Compound, Space group, Functional, Result
CuSc3Au4, #139, ML-GGA-PBEsol, bulk modulus B0 127 GPa
1L-h-BN/ZrSiSe interface, -, ML-r2SCAN+rVV10, rigid work of separation 0.27 J m-2